A fitted model's guesses (not simulated directly).

compound & symmetry & case & theory & remark & result \\
\hline
In0.0625Ga0.9375As0.6875P0.3125/In0.3125Ga0.6875As0.875Sb0.125 on In0.875Al0.125As(001) & - & - & ML-HSE06+SOC & this method failed a lab check & ΔE$_{c}$ (In$_{0.3125}$Ga$_{0.6875}$As$_{0.875}$Sb$_{0.125}$ relative to In$_{0.0625}$Ga$_{0.9375}$As$_{0.6875}$P$_{0.3125}$) -0.20 eV \\
orthorhombic ZrTa$_{3}$Nb$_{3}$GeP$_{12}$O$_{48}$ & Cmc2$_{1}$ & - & ML-DFT-HSE06 & - & optical permittivity ε$_{opt}$ 2.95 \\
tetragonal Ca$_{3}$La$_{3}$Sn$_{2}$Ge$_{2}$Se$_{10}$ & I$\bar{4}$2d & - & ML-r²SCAN+rVV10 & - & compression modulus 52 GPa \\
a-Ta$_{0.7}$Si$_{0.3}$O$_{2.35}$/InGaAs$_{2}$ insulator-semiconductor interface & - & - & ML-r²SCAN with hybrid band edges & a learned potential made the glass; this method failed a lab check & ΔE$_{c}$ (Ta$_{0.7}$Si$_{0.3}$O$_{2.35}$ relative to InGaAs$_{2}$) 2.22 eV \\
orthorhombic MnSiO$_{4}$ (010) surface & Cmmm & - & ML-r²SCAN+U & - & valence band maximum below the vacuum level 7.80 eV \\
tetragonal LiZnGaAs$_{2}$ & P$\bar{4}$m2 & - & ML-r²SCAN+rVV10 & - & isotopically pure average lattice thermal conductivity at room temperature (r2SCAN, BTE) 7.6 W m⁻¹ K⁻¹ \\
VIr on SiGe(001) & - & - & ML-r²SCAN with HSE06 band edges & this method failed a lab check & electron injection barrier 0.71 eV \\
a-Se$_{0.81}$S$_{0.19}$ & - & - & an ML model of a learned potential & - & density 3.69 g cm⁻³ \\
CaGeN2 & R-3m & Ge and N on each other's sites, charge: 0 & ML-DFT-r2SCAN & - & total energy change on exchanging the positions of two nearby atoms 6.53 eV \\
tetragonal La$_{2}$MgRh$_{4}$B$_{3}$ (101) surface & P$\bar{4}$m2 & - & ML-DFT-r2SCAN & - & E$_{surf}$ 1.49 J/m2 \\
amorphous Ni$_{0.63}$Mo$_{0.18}$Ir$_{0.09}$P$_{0.1}$ alloy & - & - & ML-DFT-r2SCAN & a learned potential made the glass & density 10.33 g cm⁻³ \\
triclinic Mg$_{8}$Cd$_{8}$OTe$_{8}$Se$_{7}$ & P1 & - & ML-DFT-r2SCAN & - & electronic contribution to the dielectric constant from r2SCAN 5.91 \\